## Zr11TcGe24 (space group C222)
ML-r²SCAN results
elastic shear modulus: 87 GPa

## LaK2O4 (space group C2/m)
ML-r2SCAN+U results
elastic shear modulus: 21.2 GPa